At the ML-HSE06 level, monoclinic Na4GeSe4·14H2O [C2, No. 5] shows an estimated band gap of 3.43 eV.